{"compound": "amorphous aluminum yttrium hafnium oxide (Al₀.₆₇Y₀.₁₇Hf₀.₁₆O₁.₅₈)", "method": "ML-DFT-r2SCAN", "remark": "a learned potential made the glass", "DC dielectric constant": 12}
{"compound": "amorphous aluminum yttrium silicon oxide (Al₀.₆₇Y₀.₂₇Si₀.₀₆O₁.₅₃)", "method": "ML-DFT-r2SCAN", "remark": "a learned potential made the glass", "DC dielectric constant": 11}
{"compound": "amorphous Ti83Nb13Ta4 oxide", "method": "ML-DFT-r2SCAN", "remark": "a learned potential made the glass", "DC dielectric constant": 31}
{"compound": "amorphous aluminum magnesium gallium zinc oxide (Al₀.₄₁Mg₀.₂₅Ga₀.₂₁Zn₀.₁₃O₁.₃₁)", "method": "ML-DFT-r2SCAN", "remark": "a learned potential made the glass", "DC dielectric constant": 10}
{"compound": "amorphous Zn55B40In5 oxide", "method": "ML-DFT-r2SCAN", "remark": "a learned potential made the glass", "DC dielectric constant": 9}
{"compound": "amorphous 49.5La2O3-22.9B2O3-18.1Ga2O3-9.5ZrO2 (mol%)", "method": "ML-DFT-r2SCAN", "remark": "a learned potential made the glass", "DC dielectric constant": 18}
{"compound": "amorphous hafnium phosphorus zirconium oxide (Hf₀.₄₈P₀.₄₄Zr₀.₀₈O₂.₂₂)", "method": "ML-DFT-r2SCAN", "remark": "a learned potential made the glass", "DC dielectric constant": 10}
{"compound": "amorphous W56Ta27Ge17 oxide", "method": "ML-DFT-r2SCAN", "remark": "a learned potential made the glass", "DC dielectric constant": 11}
{"compound": "a-Se-As-Pb (22 at.% As and 10 at.% Pb, balance Se)", "method": "ML-DFT-r2SCAN", "remark": "a learned potential made the glass", "DC dielectric constant": 15}
{"compound": "amorphous lanthanum silicon barium oxide (La₀.₇₂Si₀.₁₄Ba₀.₁₄O₁.₅)", "method": "ML-DFT-r2SCAN", "remark": "a learned potential made the glass", "DC dielectric constant": 22}
{"compound": "a-SiYON (35.8 at.% Si, 3.1 at.% Y, 30.5 at.% O and 30.5 at.% N)", "method": "ML-DFT-r2SCAN", "remark": "a learned potential made the glass", "DC dielectric constant": 7.3}
{"compound": "amorphous silicon boron germanium oxide (Si₀.₇B₀.₁₇Ge₀.₁₃O₁.₉₁₅)", "method": "ML-DFT-r2SCAN", "remark": "a learned potential made the glass", "DC dielectric constant": 3.9}
{"compound": "amorphous germanium indium tin oxide (Ge₀.₅₅In₀.₄₁Sn₀.₀₄O₁.₇₉₅)", "method": "ML-DFT-r2SCAN", "remark": "a learned potential made the glass", "DC dielectric constant": 11}
{"compound": "amorphous Sn62Co26Mg12 oxide", "method": "ML-DFT-r2SCAN", "remark": "a learned potential made the glass", "DC dielectric constant": 14}
{"compound": "a-SiCaON (25.4 at.% Si, 14.3 at.% Ca, 50.6 at.% O and 9.6 at.% N)", "method": "ML-DFT-r2SCAN", "remark": "a learned potential made the glass", "DC dielectric constant": 8}
{"compound": "a-Se-Ge-Te (20 at.% Ge and 18 at.% Te, balance Se)", "method": "ML-DFT-r2SCAN", "remark": "a learned potential made the glass", "DC dielectric constant": 11}
{"compound": "amorphous B70Si30 oxynitride with 68% N", "method": "ML-DFT-r2SCAN", "remark": "a learned potential made the glass", "DC dielectric constant": 5.6}
{"compound": "a-SiSrHfON (24.6 at.% Si, 14.4 at.% Sr, 3.4 at.% Hf, 32.3 at.% O and 25.4 at.% N)", "method": "ML-DFT-r2SCAN", "remark": "a learned potential made the glass", "DC dielectric constant": 11}
{"compound": "a-Ge-Se-Te (34 at.% Se and 30 at.% Te, balance Ge)", "method": "ML-DFT-r2SCAN", "remark": "a learned potential made the glass", "DC dielectric constant": 16}
{"compound": "a-IGTO (Sn:In:Ga = 60:22:18)", "method": "ML-DFT-r2SCAN", "remark": "a learned potential made the glass", "DC dielectric constant": 15}
{"compound": "amorphous Ti91Lu9 oxide", "method": "ML-DFT-r2SCAN", "remark": "a learned potential made the glass", "DC dielectric constant": 30}
{"compound": "a-Se-As-W (29 at.% As and 15 at.% W, balance Se)", "method": "ML-DFT-r2SCAN", "remark": "a learned potential made the glass", "DC dielectric constant": 12}
{"compound": "amorphous tantalum niobium barium oxide (Ta₀.₈₇Nb₀.₀₉Ba₀.₀₄O₂.₄₄)", "method": "ML-DFT-r2SCAN", "remark": "a learned potential made the glass", "DC dielectric constant": 20}
{"compound": "a-HfLaON (27 at.% Hf, 13.3 at.% La, 31.7 at.% O and 28.1 at.% N)", "method": "ML-DFT-r2SCAN", "remark": "a learned potential made the glass", "DC dielectric constant": 25}